Estimates for ideal, clean interfaces

Calculations on I-43d Y2C3(100) on Fm-3m NaBr(100) with surrogate r²SCAN+rVV10 (remark: this method failed a lab check: work of separation) yield a work of separation of 0.54 J/m².

Calculations on CuZn(110) on LaAlO3(11−20) (rhombohedral perovskite structure) with surrogate r²SCAN+rVV10 (remark: this method failed a lab check: a work of adhesion's change between two substrates) yield a work of separation of 1.1 J/m².

With surrogate r²SCAN+rVV10, we obtain for R-3m RbLuS2(0001) on R-3m Al4C3(0001) a work of separation of 0.26 J/m².

With surrogate r²SCAN+rVV10, we obtain for P6_3/mmc VP(10-10) on P4_2/mnm TaO2(110) a work of separation of 1.37 J/m².

With surrogate r²SCAN+rVV10, we obtain for P6_3/mmc Ti(10-11) on Cmc2_1 BaZnF4(010) (remark: this method failed a lab check: work of separation) a work of separation of 1.02 J/m².

With surrogate r²SCAN+rVV10, we obtain for C2/m NbSb2(20-1) on R-3m RbTmS2(10-14) (remark: this method failed a lab check: work of separation) a work of separation of 0.56 J/m².

With surrogate r²SCAN+rVV10, we obtain for Pm-3m Cu3Au(111) on P-3m1 Ni2In3(10-10) a work of separation of 2.6 J/m².

With surrogate r²SCAN+rVV10, we obtain for I4/mcm Nb5Ge3(110) on P2_13 PtAl(100) a work of separation of 3.3 J/m².

With surrogate r²SCAN+rVV10, we obtain for Pnma PdGe(101) on Pmc2_1 InGaN2(110) [wurtzite (10-10)] (remark: this method failed a lab check: work of separation) a work of separation of 1.89 J/m².

Calculations on P6_3/mmc Ta2GaC(0001) on P6_3/mcm Zr5Al3C(10-10) with surrogate r²SCAN+rVV10 yield a work of separation of 4.32 J/m².

Calculations on Ir(111) deposited on Ti2N(110) (anti-rutile type) with surrogate r²SCAN+rVV10 (remark: this method has passed no lab check, and failed one on pairs that react) yield a work of separation of 4.46 J/m².

Calculations on C2/c SrSiO3(11-1) on P2_1/c Pb2O3(10-2) with surrogate r²SCAN+rVV10 yield a work of separation of 0.73 J/m².

With surrogate r²SCAN+rVV10, we obtain for Fm-3m Rh(111) on Fddd TiSi2(111) a work of separation of 4.55 J/m².

Calculations on P6_222 NbGe2(10-10) on P-42_1m AgYTe2(100) with surrogate r²SCAN+rVV10 (remark: this method failed a lab check: work of separation) yield a work of separation of 1.12 J/m².

Calculations on Immm Nb3B4(101) on Pm-3m CoAl(100) with surrogate r²SCAN+rVV10 yield a work of separation of 5.89 J/m².

Calculations on Nb(110) deposited on Al-terminated AlB2(0001) (aluminium diboride type) with surrogate r²SCAN+rVV10 (remark: this method has passed no lab check, and failed one on pairs that react) yield a work of separation of 4.14 J/m².